Compound; Space group; Case; Functional; Ionization energy [eV]
KBa2PuO6; P2_1/c; (010) slab, from the bulk band edges; ML-r2SCAN+U; 5.55